CaO(110)–TiN(001) interface; ML-r²SCAN+rVV10 with HSE06 band edges; n-type Schottky barrier height 1.4 eV
MgTiO3(10−14)–NiAl(110) interface; ML-r²SCAN+rVV10 with HSE06 band edges; n-type Schottky barrier height 1.0 eV
orthorhombic BaAu2P4(001) on Rb3PdO(110) [Pm-3m], coincidence cell 3; ML-r²SCAN+rVV10 (remark: this method failed a lab check); W_sep 1.0 J m⁻²
ZrPtP in P-62m; ML-r2SCAN; ħω_p 2.9 eV